- monoclinic NaAlCr2O8 (C2/m): ML-hybrid DFT (HSE06) high-frequency relative permittivity 3.25
- single-layer BiOI/Au(110): ML-r2SCAN+rVV10 with HSE06 band edges (remark: this method failed a lab check) Schottky barrier Φn -0.40 eV
- single-layer ZrS3/Ta(111): ML-r2SCAN+rVV10 work of separation without relaxation 6.50 J m⁻²
- BAs (R3m), interstitial H: an ML model of the study of a defect (r2SCAN, against HSE06's band edges) (remark: further charges may be stable) ΔHf of the defect at EF = E_VBM + Eg/2 in its most favorable growth limit 2.89 eV